Surrogate-model predictions

Ni2B(101) covered by HoHg(100) by ML-estimated r²SCAN+rVV10 → work of separation per unit area 3.7 J m-2